Surrogate-model predictions

monoclinic ZrO2, interstitial Na atom with a single W atom replacing Zr as its nearest neighbour by surrogate HSE06 -> energy gain upon W_Zr(-1) + Na_i(0) → W_Zr–Na_i(-1) 0.58 eV
AlN, C(Al) diffusing via V(Al) carrying total charge -2, wurtzite by ML-r2SCAN -> long-range migration barrier 2.92 eV
SiC (P63mc), mobile interstitial Lu carrying total charge +3, 4H by surrogate r2SCAN -> migration enthalpy 2.45 eV
zinc-blende GaAs, interstitial K next to interstitial Na by surrogate HSE06 -> charge-neutral pair binding energy -0.07 eV
β-Ga2O3, Be-on-Ga substitution and substitutional As on the Ga site on neighbouring sites by surrogate HSE06 (remark: shallow levels aren't counted) -> +1/-1 level relative to the VBM 3.31 eV
bulk 2H-MoS2, F_S-K_Mo complex by ML-predicted HSE06 -> binding energy (positive if they attract) (F_S(0) + K_Mo(-2) → F_S–K_Mo(-2)) 2.47 eV
HfZrO4, Cd interstitial, q = 0, ordered ferroelectric by ML-HSE06 -> rate-limiting migration barrier 1.34 eV
wurtzite BeO, Na at a Be site beside a Mg atom occupying a Be site by estimated HSE06 (remark: shallow levels aren't counted) -> charge transition level (+1/0) below the conduction band minimum 9.04 eV